Estimated by a model fitted to DFT

crystal & space group & system & method & remark & charge-state transition level (+1/-1) referenced to the VBM [eV] \\
\hline
monoclinic HfO2 & P21/c & interstitial Li next to interstitial O & ML-predicted HSE06 & shallow levels aren't counted & 2.12 \\